At the ML-hybrid DFT (HSE06) level, NaNbSnGe4O12 (Imma) shows a high-frequency relative permittivity of 3.90.
At the ML-hybrid DFT (HSE06) level, Pb7CuZr8O24 (P1) shows a high-frequency relative permittivity of 5.08.
At the ML-DFT (r2SCAN) level, Tl2BiInSe4 (R-3m) shows an ε_∞ (r2SCAN) of 13.2.
According to ML-DFT (r2SCAN), CuVS2 (C2/c) has an ε_∞ (r2SCAN) of 14.4.
At the ML-r²SCAN+U and HSE06 level, CaNi2F6 (P-31m) shows a high-frequency relative permittivity of 2.20.
At the ML-DFT (r2SCAN) level, Mo2O5F2 (Fmm2) shows a high-frequency relative permittivity of 3.88.
At the ML-PBEsol+U level, Ca2ZrF8 (P-42_1c) shows a high-frequency relative permittivity of 2.39.
According to ML-HSEsol, AgPd4I3Br2 (C222_1) has a high-frequency relative permittivity of 6.65.
According to ML-r²SCAN and r²SCAN+rVV10, cesium tetrabromozincate (Pnma) has a high-frequency relative permittivity of 2.88.
At the ML-DFT (r2SCAN) level, CuSc5Se8 (F-43m) shows a high-frequency relative permittivity of 8.1.
At the ML-DFT (r2SCAN) level, double perovskite Ba2MgUO6 shows a high-frequency relative permittivity of 4.11.
According to ML-DFT (r2SCAN), SrSF (Cmce) has a high-frequency relative permittivity of 3.58.
According to ML-hybrid DFT (HSE06), V6CoAsO3F14 (P-1) has a high-frequency relative permittivity of 3.24.
At the ML-hybrid DFT (HSE06) level, BaY2(Te3O8)(TeO3)2 (C2/c) shows a high-frequency relative permittivity of 3.74.
At the ML-DFT (r2SCAN) level, ZrPa2Zn2Pb2O11 (R3m) shows a high-frequency relative permittivity of 5.23.
At the ML-HSE06, on the structure from r²SCAN+rVV10 level, MoP2S9 (P2/c) shows a HSE06 electronic dielectric constant of 4.97.